# Machine-learning estimates for materials that may not exist

O4RbScSn (P-1) by ML-r2SCAN -> predicted band-gap energy 3.55 eV
In2AuSn2 (C2/c) by ML-r2SCAN -> E_f 0.00 eV/atom
amorphous W65Si31Al4 at 3.020 g/cm³ by ML-r2SCAN+rVV10 (remark: a learned potential made the glass) -> formation energy 0.43 eV/atom
Hf7Zr8WO32 (I-42m), W migration by the vacancy mechanism, charge: 2, path: the easiest by ML-r2SCAN on a learned potential's paths -> barrier height for migration 2.94 eV
KYSiS4 (P21) by ML-HSEsol (remark: without LO-TO splitting) -> highest-frequency Γ mode without LO–TO splitting 584 1/cm
Sb (R-3m), dilute Ag solute by ML-r2SCAN+rVV10 -> enthalpy of solution from the pure element 0.87 eV
monolayer MoSi2N4 on Co(10-10) by ML-r2SCAN+rVV10 -> W_ad (unrelaxed) 0.55 J/m^2
RbTi3NbO9 (Pmn21), (001) surface, from the bulk band edges by ML-HSE06 -> ionization energy 6.50 eV
In0.3125Ga0.6875As/Al0.1875Ga0.8125As heterostructure on a (001) AlAs0.4375P0.5625 substrate by ML-HSE06+SOC (remark: this method failed a lab check) -> VBM of In0.3125Ga0.6875As relative to Al0.1875Ga0.8125As 0.25 eV
Ge3O10PdSb2 (P21) by ML-r2SCAN -> ion-clamped dielectric constant (r²SCAN) 4.10
Ni2Si3Zr3 (Cmcm) by ML-r2SCAN -> room-temperature resistivity 42.0 μΩ cm
Li6O7Zr2 (C2/c), (100) face by ML-r2SCAN -> ionization energy 5.15 eV
PbZrO3 (I4/m) by ML-r2SCAN -> E_f -2.64 eV/atom
BPd2 (P-3m1) by ML-vdW-DF-cx -> E_f -0.19 eV/atom
V (vanadium) (Im-3m), Bi at infinite dilution by ML-r2SCAN -> enthalpy of solution from the pure element 0.64 eV
Al2B2Zr (I4/mmm), (001) face by ML-r2SCAN -> WF 3.68 eV
Ba4P5Pd5 (Cmcm), (010) face by ML-r2SCAN -> surface energy per unit area 0.73 J/m^2
In2Ni5Al (P42/mbc) by ML-r2SCAN -> incompressibility 158 GPa
Al2Cr3CuS8 (R3m), Ni on the Cu site by ML-DD-RSH-CAM (remark: further charges may be stable) -> (0/-1) CTL above the VBM 2.72 eV
amorphous B50Hf36Bi14 oxide by ML-r2SCAN+rVV10 (remark: a learned potential made the glass) -> mass density 6.20 g/cm³
double-layer WCu2Se4 by ML-r2SCAN+rVV10 (remark: this method failed a lab check) -> interlayer separation energy 0.311 J/m^2
Ag2MnSe4Sn (Pmn21) by ML-r2SCAN+rVV10 -> effective hole mass 1.06 m0
Al0.8125Ga0.1875P/GaAs0.3125P0.6875 on AlAs(001) by ML-HSE06+SOC (remark: this method failed a lab check) -> VBM of Al0.8125Ga0.1875P relative to GaAs0.3125P0.6875 -0.60 eV
TaInGaGeO5 (Pmmm) by ML-r2SCAN -> incompressibility 94 GPa
Nb4NiSe8 (P63/mmc) by ML-r2SCAN+rVV10 -> E_f -0.95 eV/atom
β-Al0.25In0.25Ga1.5O3/β-Al0.75Ga1.25O3 heterostructure on a (−201) β-AlGaO3 substrate by an ML model of a dielectric-dependent hybrid+SOC (remark: this method failed a lab check) -> VBM of β-Al0.25In0.25Ga1.5O3 relative to β-Al0.75Ga1.25O3 0.31 eV
CdSiAsP (Cc), Tb on Cd's site, in the growth that favours it most by ML-r2SCAN with HSE06 band edges (remark: further charges may be stable) -> defect formation energy E^f for a mid-gap Fermi level 1.89 eV
CoSi2 (111)/ML phosphorene by ML-r2SCAN+rVV10 with HSE06 band edges (remark: this method failed a lab check) -> n-type Schottky barrier 0.56 eV
Ag (silver), Si at infinite dilution by ML-r2SCAN -> enthalpy of solution from the pure element 0.88 eV
GePb7Te8 (Fm-3m), (100) face by an ML model of the study of adsorption in HSE06 (starting from r2SCAN+rVV10's structures) -> HSE06 adsorption energy of S 0.78 eV
Ti5MnNb5Ru12Au (R3) by ML-r2SCAN -> incompressibility 236 GPa
Ho5RhAu9 (P3m1) by ML-r2SCAN -> E_f -0.87 eV/atom